Surrogate-model predictions

Compound & Space group & System & Theory & Remark & Result \\
\hline
zircon, ZrSiO4 & - & nearest-neighbor pair of a Cr interstitial and a vacancy on the Zr site & estimated HSE06 & shallow levels aren't counted & transition level above valence band (+2/+1) 0.65 eV \\
HfO2 & Pca21 & Ta on Hf's site next to interstitial Li & estimated HSE06 & shallow levels aren't counted & ε(0/-2) − E_V 4.99 eV \\
c-BN & - & B interstitial and a single Cu interstitial on neighbouring sites & ML-HSE06 & shallow levels aren't counted & transition level for +2/+1 relative to the VBM 3.11 eV \\
4H-SiC & - & Be substituting for C paired with substitutional In on the C sublattice & ML-HSE06 & shallow levels aren't counted & transition level for -1/-2 relative to the VBM 2.24 eV \\
crystalline InGaZnO4, with Ga and Zn ordered in rows & - & nearest-neighbor pair of substitutional W on the In sublattice and a Ti atom occupying a Zn site & ML-HSE06 & shallow levels aren't counted & +5/+4 thermodynamic level (from VBM) 1.62 eV \\
zinc-blende GaP & - & nearest-neighbor pair of a Na interstitial and Ta in place of one Ga atom & ML-HSE06 & shallow levels aren't counted & location of ε(+1/0) above the valence band edge 1.85 eV \\
wurtzite GaN & - & Y-on-Ga substitution with the Li_Ga substitutional defect as its nearest neighbour & ML-HSE06 & shallow levels aren't counted & energy of the 0/-1 transition above the valence band top 0.7 eV \\
wurtzite ZnO & - & nearest-neighbour configuration of Ga substituting for Zn and one Mo atom in place of a host Zn atom & ML-HSE06 & shallow levels aren't counted & transition level above valence band (+4/+3) 0.43 eV \\